# Properties predicted by machine learning for real and hypothetical materials (not simulated directly)

## ErCdPO (space group P4/nmm)
ML-HSE results
clamped-ion dielectric permittivity ε(∞): 8.0

## Mg2HgZnSe4 (space group I-42m)
ML-r²SCAN results
r2SCAN electronic dielectric constant: 5.89